Surrogate-model predictions

Task: estimate the ML-predicted HSE06 result for the As_O-Cu_i complex in polar orthorhombic HfO2.
Answer: binding energy (positive if they attract) (As_O(-1) + Cu_i(-3) → As_O–Cu_i(-4)) 0.54 eV